Surrogate-model predictions

Task: estimate the surrogate HSE06 hybrid DFT result for the (I_O–Al_Hf) defect complex in monoclinic HfO2.
Answer: Eb (positive = bound) for neutral defects 6.41 eV